Predictions of a model fitted to DFT for possibly hypothetical materials (not calculations):

compound & space group & method & remark & highest phonon wavenumber at q = 0 (without LO–TO splitting) [cm^-1] \\
\hline
Mn2Ga2Si2SeO11 & P21/m & ML-r²SCAN & without LO-TO splitting & 1074 \\
HgK2RbF6 & No. 14 & ML-r²SCAN & without LO-TO splitting & 444 \\
Hf14Tb5P7Se4S14 & No. 149 & ML-r²SCAN & without LO-TO splitting & 393 \\
TiMn3Rb4O2F10 & No. 123 & ML-PBEsol+U & without LO-TO splitting & 655 \\
AuLi3O2 & No. 136 & ML-r²SCAN & without LO-TO splitting & 694 \\
Cr4MnCdSe8 & No. 216 & ML-r²SCAN & without LO-TO splitting & 283 \\
Bi2SnO5 & No. 15 & ML-r²SCAN+U & without LO-TO splitting & 675 \\
YAgHfS4 & Imma & ML-r²SCANh & without LO-TO splitting & 357 \\
VCu2O5 & No. 12 & ML-r²SCAN+U & without LO-TO splitting & 965 \\
AlMg2AgS4 & No. 1 & ML-r²SCAN & without LO-TO splitting & 431 \\
MoSiO5 & P4/n & ML-r²SCAN & without LO-TO splitting & 1101 \\
RuYSi & No. 62 & ML-r²SCAN & without LO-TO splitting & 343 \\